Predictions of a model fitted to DFT for real and hypothetical materials (not simulated directly)

formula, method, free energy of solute segregation to grain boundaries [eV]
As solute in Al at 650 K, ML-DFT (r2SCAN), -0.47
Li solute in Al at 900 K, ML-DFT (r2SCAN), -0.20
Ba solute in Al at 400 K, ML-DFT (r2SCAN), -2.27
Bi in Cu at 750 K, ML-DFT (r2SCAN), -1.02
Sb solute in Ti at 900 K, ML-DFT (r2SCAN), -0.30
Ga solute in Al at 800 K, ML-DFT (r2SCAN), -0.24
Sn solute in Au at 450 K, ML-DFT (r2SCAN), -0.35
Au solute in Ti at 500 K, ML-DFT (r2SCAN), -0.34